This document contains no calculations or measurements, only machine-learned estimates of what each named method would give. Some random noise has been added.

Entry for one Fe atom in an interstitial position sitting between the AuZn film and the Si(110) surface (remark: an idealized interface): ML-predicted r2SCAN solute segregation energy (energy with the dopant at its preferred interface site less that with it in the semiconductor) = -1.6 eV.
Next is the 1NN complex of one Sc atom in an interstitial position with a single S atom replacing O in α-quartz SiO2, where ML-predicted HSE06 puts the neutral-pair binding energy at about 0.40 eV.
The short answer is that the ML-predicted HSE06 defect-defect binding energy for the nearest-neighbour configuration of the Ag interstitial and Hf at a site normally held by Ge in SiGe (F-43m) (remark: all defects neutral) is 2.7 eV.
We report the ML-predicted r2SCAN relaxed work of separation for the Cu(111)/MoSi-ended Mo3Si(001) (A15 structure) stack with P at 7.4 atoms per nm² between the layers (remark: not checked against measurements) as 1.6 J/m².
Estimated impurity-modified work of separation for the Co(0001)/rock salt-type TiN(110) interface with 1/4 ML of S (remark: not checked against measurements) (ML-predicted r2SCAN): 1.4 J/m².
The ML-predicted r2SCAN segregation energy for an extra Ti atom between lattice sites at the interface between LaSi2 and SiGe(110) (remark: an idealized interface) is about -1.8 eV.
For the interface segregation energy (referenced to the dopant inside the semiconductor, negative if the best interface site attracts it) of the Se_Si substitutional defect at the boundary between Si(001) and a film of Nb3Ge (remark: an idealized interface), ML-predicted r2SCAN yields -1.7 eV.
The ML-predicted r2SCAN+rVV10 relaxed work of separation (cost per unit area of detaching the film, with the impurity on the more favourable face) for YF3(010) (β-YF3 structure) coated with TiN(001), with O at 0.62 monolayer coverage at the boundary (remark: this method failed a lab check: a work of adhesion's change between two substrates) is 0.5 J/m².
Our ML-predicted r2SCAN estimate of the minimum segregation energy (interface minus semiconductor interior, at the most favourable site) for a single Al atom replacing Si at the V3Ge/Si(110) interface (remark: an idealized interface) is -1.07 eV.
Note on a complex of the V_O defect and Y occupying one Mg site at nearest-neighbour separation in rock-salt MgO (remark: all defects neutral): defect-pair binding energy with ML-predicted HSE06 is about 0.8 eV.
System: a film of Ir(111) on scheelite-type CaWO4(001) with 6.1 atoms of H per square nanometre at the interface (remark: this method failed a lab check: a work of adhesion's change between two substrates); functional: ML-predicted r2SCAN+rVV10; work of separation after relaxation: 0.5 J/m2.
